Estimated by a model fitted to DFT

ML-estimated r2SCAN+rVV10 predicts that hexagonal CdS(10-10) covered by MnPd(110) (remark: this method failed a lab check: work of separation) has an interfacial work of separation of 1.28 J m⁻².
ML-estimated r2SCAN+rVV10 gives Ba2NF(0001) covered by W2C(101) (remark: this method failed a lab check: work of separation) an interfacial work of separation of 1.44 J m⁻².
ML-estimated r2SCAN+rVV10 predicts that cubic ZnS(111)B covered by HfSi(001) (remark: this method failed a lab check: work of separation) has an interfacial work of separation of 1.63 J m⁻².
ML-estimated r2SCAN+rVV10 gives SrZnO2(001) covered by ScAl3N4(010) [wurtzite (11-20)] an interfacial work of separation of 1.63 J m⁻².
ML-estimated r2SCAN+rVV10 gives P42/mnm V8N(100) on Fm-3m Ni(111) an interfacial work of separation of 5.43 J m⁻².
ML-estimated r2SCAN+rVV10 predicts that Th2N2Te(101) covered by Fe3Al2Si3(001) has an interfacial work of separation of 2.29 J m⁻².
ML-estimated r2SCAN+rVV10 gives the CuZn(110)–SrO-terminated cubic perovskite-structured SrTiO3(001) interface (remark: this method failed a lab check: a work of adhesion's change between two substrates) an interfacial work of separation of 0.82 J m⁻².
ML-estimated r2SCAN+rVV10 predicts that Nb21S8(110) covered by Ta2Si(101) has an interfacial work of separation of 4.4 J m⁻².